Estimates, from a fitted model

# ML-estimated volume per atom [Å³ per atom]; ML-estimated temperature of fusion [K]; ML-estimated tensile modulus [gigapascals]; ML-estimated θ_D [kelvin]; ML-estimated coefficient of thermal conductivity [W/mK]
Sm₄Ni₂₁Pd₁₀: 14.13 1559 164 330 31.4
Bi₂Pb₂Se₅: 28.6 1023 54 168 0.81
TeS₄: 25.9 495 23.7 175 1.54
Ba₃La₂Al₂SnS₁₁: 25.8 1581 59 257 0.82
RbMnH2SeF4: 15.69 648 30.5 230 1.08
Cd₀.₉Hg₀.₁: 21.7 539 53 180 57
V₃Al₂As (P4₁32, cubic): 14.23 1764 228 483 5.8
Lu₃Hf₂Si₃: 20.3 2319 177 306 14.3
C₈H₈Ni₂F₆N₄Bi₀.₀₅Nb₀.₉₅: 11.66 604 30.3 298 2.27
Ti₂Mg: 18.93 1427 104 423 19.7
Li2Ca2Al2CoF14: 11.60 1108 93 496 2.49
Sm₉Sn₅Sb₅: 29.0 1856 83 224 10.8
SbAg₃S₄: 23.6 909 31.9 180 0.487
K₂Hg₃C₈P₈O₈: 18.40 738 26.6 204 2.28
Na₂Co₃S₄O₁₂: 12.76 908 62 376 2.31
MgV₂H₂F₁₄: 12.87 433 30.5 298 1.80
KTi₃Si₂As₆O₂₅: 13.66 1213 103 459 2.79
NiHgB₆H₂₄Se₁₂N₆: 14.25 604 17.7 201 1.57
Ba₅Mg₂Sb₅F: 33.7 1435 53 199 0.86
EuSc3Bi2I10O31: 15.42 985 59 255 1.43
Gd2Br2O: 23.9 1421 55 193 1.44
Dy2Au5F21: 15.27 635 31.3 172 1.17
CsCrS2: 24.6 1429 67 249 1.57
CaSb₂H₄N₆: 12.04 766 63 349 2.37
Ba₃GdScO₆: 17.36 2104 127 329 1.48
CaMg1.8Ga0.2Ge2: 21.9 1262 87 358 1.85
HNaO₉Si₃Sr₂: 12.98 1408 97 479 1.58
Dy₃B₂Pd₅: 16.25 1541 120 250 18.7
NaHg₂IS₂: 27.9 800 26.9 133 0.397
Nd₂MoO₆: 14.02 1938 126 367 2.45
Tb₃InO: 22.0 1995 131 277 18.4
KRb₂Mo₃O₁₂F₃: 16.89 780 32.7 234 1.17